Machine-learning estimates:

BO3PSr3 (space group P6_3/mmc) | ML-DFT (r2SCAN) | vibrational free energy at 600 K -75 meV atom⁻¹
Ca2Nb2O7 (space group Cmcm) | ML-DFT (r2SCAN) | vibrational free energy at 600 K -49 meV atom⁻¹
F10LuNa2Sb (space group Fmm2) | ML-DFT (r2SCAN) | vibrational free energy at 600 K -95 meV atom⁻¹
EuIn4Se8Zn (space group Cm) | ML-r²SCAN+rVV10 | vibrational free energy at 600 K -211 meV atom⁻¹
B2O7Sn2 (space group C2/m) | ML-DFT (r2SCAN) | vibrational free energy at 600 K 14 meV atom⁻¹
LiTe2 (space group Pbca) | ML-DFT (r2SCAN) | vibrational free energy at 600 K -213 meV atom⁻¹
Ca2Se5Te (space group Cm) | ML-r²SCAN+rVV10 | vibrational free energy at 600 K -200 meV atom⁻¹
Zr13Ga3CoGe10 (space group P-62m) | ML-DFT (r2SCAN) | vibrational free energy at 600 K -147 meV atom⁻¹
BaCu(SiO3)F2 (space group P63/m) | ML-DFT (r2SCAN) | vibrational free energy at 600 K -58 meV atom⁻¹
Ga8Pt3Sc2Si2 (space group P-31m) | ML-DFT (r2SCAN) | vibrational free energy at 600 K -165 meV atom⁻¹
Fe2Hf4In2LaS8 (space group R3m) | ML-r²SCAN+rVV10 | vibrational free energy at 600 K -150 meV atom⁻¹
Se4TeZr (space group P2/m) | ML-r²SCAN+rVV10 | vibrational free energy at 600 K -199 meV atom⁻¹